Machine-learning estimates, not calculations

* corundum alumina, Ba interstitial migration, charge state +2: estimated r²SCAN migration barrier 3.4 eV
* InGaAs2 (space group P-4m2), Re migration by the interstitial mechanism, ordered zinc-blende, charge +2: ML-estimated r²SCAN migration barrier 0.97 eV